Estimates, from a fitted model

# ML-estimated band gap [electron volts]; ML-estimated Debye temperature θ_D [kelvin]
CsErCdS3 [Cmcm], 3.22 200
Ho4Ge(SeO)4, 1.61 280
Ni0.69Fe0.31Al2O4, 3.18 730
La1.12Y0.88O3, 5.56 430
Cs3In3Sn7Se20, 1.85 150
Ge0.39Te0.2Pb0.8Se0.61, 0.49 160
Eu3Ga2As4 [Pnnm], 0.55 240
CsBaSbS4 [Pnma], 2.70 160
PSeIr, 1.46 390
Cu1.96S0.95Se0.05, 1.96 250
Rb6Ho21Te34Cl, 1.28 160
Mg3H2Se1.5S0.5O10, 5.73 480
LiGa0.95Al0.05O2, 5.60 550
Tl1.13Cu3.87Ba2Ca3O11, 1.32 380
Fe2BV3O12, 2.17 460
Ag0.95Cu2.05PS4, 2.44 290
Sr0.05I0.95Cl3, 2.29 130
Ba3LaNb2O9, 4.01 370
KAg2Sb, 0.77 150
Cs2Sr(SeO4)2, 5.06 240
CdSiAg2S4 [I-42m], 2.65 230
InAgZn2S4, 2.28 270
YSn3P3, 0.51 290
K4Ca2Ge6MoSe18, 1.80 170
BaCd2N2 [P-3m1], 0.97 310
Pr2.85Ga0.15IrO7, 0.53 370
SmZnO3 [Pnma], 3.95 420
Tl6I4O, 2.03 93
Cs6Dy21ClO34, 5.08 330
K0.1Na0.9LaS2O8, 7.47 400
Cs2AgBi0.94Sb0.06Br6 [Fm-3m], 2.13 140
Mo3S7F4, 2.11 220